All results below come from a machine-learned surrogate that estimates what the named method would give; none is a calculation or measurement. Some random noise has been added.

ML-estimated DFT-HSE06 | Nb_{Al}-Zn_{i} in theta-Al2O3 | binding energy (positive if they attract) (between neutral defects) | -0.3 eV
For a defect pair of Au at an interstitial site and Zr at an interstitial site in wurtzite ZnO (P63mc), we find the ML-estimated DFT-HSE06 association energy (> 0 is attractive) for neutral defects to be 2.0 eV.
In the ML-estimated DFT-HSE06 description of Nb on Ga's site next to interstitial Ti in CuAu-I ordered InGaAs2 (P-4m2, an ordered alloy), the pair binding energy (neutral pair from neutral constituents, > 0 is attractive) is 1.09 eV.
Turning to the complex formed by Ru substituting for Ga and Sn substituting for Ga in 3C-GaP, the ML-estimated DFT-HSE06 binding energy of the complex for neutral defects (> 0 is attractive) amounts to 0.0 eV.
This section concerns the vacancy–Bi complex (V(B)–Bi(B)) in boron nitride (BN) (F-43m, no. 216), whose E_bind (positive means attraction) for neutral pair from neutral constituents in ML-estimated DFT-HSE06 is 6.36 eV.
At the ML-estimated DFT-HSE06 level, the E$_{b}$ for neutral defects (isolated defects minus complex) for the V$_{O}$–Li$_{Hf}$ complex in ordered Hf$_{0.5}$Zr$_{0.5}$O$_{2}$ (No. 7, ordered alloy phase) is 7.43 eV.
